Estimated by a model fitted to DFT

crystal, case, functional, "energy lowering upon pairing, Sc_Hf(0) + Ta_Hf(+1) → Sc_Hf–Ta_Hf(+1) [eV]"
monoclinic HfO2, substitutional Sc on the Hf sublattice next to Ta replacing a Hf atom, surrogate HSE06, 0.07